Estimates, from a fitted model

# ML-estimated effective electron mass [m₀]; ML-estimated mean atomic volume [Å³]
CaFe2O6Ti | 6.0, 10.69
Cd1.45In1.04Sc0.06Sn0.45O4 | 0.204, 12.85
HgSc2Se4 | 0.163, 24.9
Cu(BrO3)2·2H2O | 13.4, 11.62
MgCr2Se4 [Fd-3m] | 0.482, 21.6
Cd2Si | 0.155, 21.9
GaNi3O6Sc | 0.68, 10.33
Cd3Ga6CoTe12Se | 0.82, 30.3